| crystal | symmetry | method | result |
|---|---|---|---|
| aramayoite (Ag3BiSb2S6) | - | ML-DFT (r2SCAN) | αV/3 at 300 K 16.9 ppm/°C |
| Mn2Co4CdSn | P3m1, No. 156 | ML-DFT (r2SCAN) | formation enthalpy 0.05 eV per atom |
| KTaSe3 | P63/mmc, No. 194 | ML-r2SCAN+rVV10 | formation enthalpy -1.08 eV per atom |
| La2IrHfC | P4/mmm | ML-DFT (r2SCAN) | bulk modulus K 102 GPa |